{"formula": "LiTmSnO4", "sg": "P4122", "xc": "ML-r²SCAN+rVV10", "bulk modulus [GPa]": 115}
{"formula": "GaTa3N6", "sg": "No. 11", "xc": "ML-r²SCAN", "bulk modulus [GPa]": 246}
{"formula": "LiHf3ZrSn4", "sg": "P-6m2", "xc": "ML-r²SCAN", "bulk modulus [GPa]": 97}
{"formula": "VSb4", "sg": "No. 15", "xc": "ML-r²SCAN+rVV10", "bulk modulus [GPa]": 51}
{"formula": "Li7Nb12CrSe22", "sg": "No. 14", "xc": "ML-r²SCAN", "bulk modulus [GPa]": 69}
{"formula": "VW3B8", "sg": "No. 166", "xc": "ML-r²SCAN", "bulk modulus [GPa]": 318}
{"formula": "ZrVZn4", "sg": "F-43m", "xc": "ML-r²SCAN", "bulk modulus [GPa]": 114}
{"formula": "Mg3GeAs2Rh6", "sg": "No. 194", "xc": "ML-r²SCAN", "bulk modulus [GPa]": 160}